Properties predicted by machine learning for known or invented materials (not simulated directly).

Compound, Symmetry, System, Method, Remark, Result
PmAuHg, No. 189, -, ML-r²SCAN, without LO-TO splitting, maximum zone-center phonon frequency (no LO-TO splitting) 138 cm⁻¹
Mg2Hf2S4IF3, No. 123, -, ML-HSE, -, estimated bandgap energy 1.77 eV
NaSc28As24Te8, No. 164, -, ML-r²SCAN+rVV10, -, plasma energy 2.14 eV
In0.0625Al0.9375As0.375P0.625/Ga0.3125Al0.6875As heterostructure on In0.5Al0.5P(001), -, -, ML-HSE06+SOC, this method failed a lab check, ΔEv (In0.0625Al0.9375As0.375P0.625 relative to Al0.6875Ga0.3125As) -0.34 eV
CdV2O5, No. 63, -, ML-r²SCAN+U, -, CBM effective mass 7.0 m_e
Sr5Al10Se8O12, No. 11, native aluminum interstitial, ML-DD-RSH-CAM, further charges may be stable, acceptor ionization energy (−/0) 4.33 eV
CuTaF8, No. 14, -, ML-r²SCAN+rVV10, -, CBM effective mass 9.3 m_e
Bi8Ge5O20(CO4), I-4, "C vacancy, in the growth that favours it most", ML-r²SCAN with HSE06 band edges, further charges may be stable, defect formation enthalpy with the Fermi energy at midgap 2.24 eV